Estimated by a model fitted to DFT

We ran ML-r²SCAN+rVV10 on palladium monotelluride (10-10)/silver selenate (011) (remark: this method failed a lab check: work of separation) and found that its work of separation is 0.7 J/m².